crystal; theory; electron barrier height [eV]
Sr-ended orthorhombic perovskite-type SrHfO3 (010)–Pb (001) interface; ML-r2SCAN+rVV10 with HSE06 band edges; 2.82